bismuth oxyselenide (101)/magnesium oxide (100) junction; ML-r2SCAN+rVV10 with HSE06 band edges; hole barrier from Bi2O2Se into MgO 1.74 eV
Ba2ZrO4 (001)/silver gallium sulfide (101) junction; ML-r2SCAN+rVV10 with HSE06 band edges; hole barrier from Ba2ZrO4 into AgGaS2 -0.59 eV
Pmc21 AlInN2(010) [wurtzite (10-10)] on Fd-3m Ge(100); ML-r2SCAN+rVV10 with HSE06 band edges; hole barrier from AlInN2 into Ge -1.97 eV
indium phosphide (100)/digallium pentatelluride (121) junction; ML-r2SCAN+rVV10 with HSE06 band edges; hole barrier from InP into Ga2Te5 0.09 eV
sodium chloride (100)/lead zirconate (001) junction; ML-r2SCAN+rVV10 with HSE06 band edges; hole barrier from NaCl into PbZrO3 -1.12 eV
SrGd2O4 (001)/tetragonal hafnium oxide (100) junction; ML-r2SCAN+rVV10 with HSE06 band edges (remark: 4f levels left out); hole barrier from SrGd2O4 into HfO2 0.55 eV
rubidium hexachloroplumbate (111)/Zr3GeO8 (101) junction; ML-r2SCAN+rVV10 with HSE06 band edges; hole barrier from Rb2PbCl6 into Zr3GeO8 -0.86 eV
Hg2GeSe4 (001)/germanium (100) junction, lattice match 2; ML-r2SCAN+rVV10 with HSE06 band edges; hole barrier from Hg2GeSe4 into Ge -1.17 eV